Calculated results with some random noise added

approximate hybrid DFT (HSE06) run on monoclinic HfO2 (space group P21/c), (Ta_Hf–H_i) defect complex finished: pair binding energy for neutral defects (positive if bound) = 2.29 eV